Approximate values from a learned model for known or invented materials

With ML-r2SCAN+rVV10, we obtain for the monolayer zirconium diselenide/titanium carbide (100) interface a work of separation without relaxation of 0.5 J/m2.

With ML-r2SCAN+rVV10, we obtain for monolayer Bi2Se3 on RhTe2 a work of separation without relaxation of 0.3 J/m2.

Calculations on monolayer BiOCl on Ta(110) with ML-r2SCAN+rVV10 yield a work of separation without relaxation of 0.8 J/m2.

With ML-r2SCAN+rVV10, we obtain for monolayer SnSe2 on Sc(0001) a work of separation without relaxation of 7.7 J/m2.

With ML-r2SCAN+rVV10, we obtain for monolayer SnS2 on In(101) a work of separation without relaxation of 0.6 J/m2.

Calculations on the monolayer α-In2Se3 (octahedral indium down)/nickel disilicide (110) interface with ML-r2SCAN+rVV10 yield a work of separation without relaxation of 0.7 J/m2.

With ML-r2SCAN+rVV10, we obtain for the monolayer WSi2N4/Ta2Se interface a work of separation without relaxation of 0.3 J/m2.

With ML-r2SCAN+rVV10, we obtain for the monolayer germanium monosulfide/tantalum nitride (100) interface a work of separation without relaxation of 2.7 J/m2.

Calculations on monolayer MoSSe (Se side down) on TaC(100) with ML-r2SCAN+rVV10 yield a work of separation without relaxation of 0.6 J/m2.

With ML-r2SCAN+rVV10, we obtain for the monolayer bismuth oxyiodide/niobium nitride (100) interface a work of separation without relaxation of 0.7 J/m2.

With ML-r2SCAN+rVV10, we obtain for the monolayer MoSSe (S side down)/Td-WTe2 interface a work of separation without relaxation of 0.3 J/m2.

With ML-r2SCAN+rVV10, we obtain for monolayer Bi2Te3 on ZrSiS a work of separation without relaxation of 0.3 J/m2.

With ML-r2SCAN+rVV10, we obtain for the monolayer molybdenum ditelluride/silver(110) interface a work of separation without relaxation of 0.8 J/m2.

With ML-r2SCAN+rVV10, we obtain for the monolayer bismuth oxychloride/niobium disulfide interface a work of separation without relaxation of 0.2 J/m2.

With ML-r2SCAN+rVV10, we obtain for monolayer BiOI on ZrSiSe a work of separation without relaxation of 0.2 J/m2.

With ML-r2SCAN+rVV10, we obtain for the monolayer tin monosulfide/palladium(100) interface a work of separation without relaxation of 2.5 J/m2.

Calculations on the monolayer zirconium triselenide/copper(111) interface with ML-r2SCAN+rVV10 yield a work of separation without relaxation of 1.5 J/m2.

With ML-r2SCAN+rVV10, we obtain for the monolayer zirconium diselenide/yttrium(0001) interface a work of separation without relaxation of 2.4 J/m2.

Calculations on the monolayer palladium diselenide/silver(110) interface with ML-r2SCAN+rVV10 yield a work of separation without relaxation of 1.0 J/m2.

With ML-r2SCAN+rVV10, we obtain for the monolayer tin selenide/aluminum(110) interface a work of separation without relaxation of 1.0 J/m2.

Calculations on the monolayer bismuth telluride/molybdenum(110) interface with ML-r2SCAN+rVV10 yield a work of separation without relaxation of 3.1 J/m2.

With ML-r2SCAN+rVV10, we obtain for the monolayer arsenene/chromium(100) interface a work of separation without relaxation of 4.9 J/m2.

With ML-r2SCAN+rVV10, we obtain for the monolayer tin disulfide/iron(110) interface a work of separation without relaxation of 5.8 J/m2.

With ML-r2SCAN+rVV10, we obtain for the monolayer molybdenum disulfide/cadmium(0001) interface a work of separation without relaxation of 0.5 J/m2.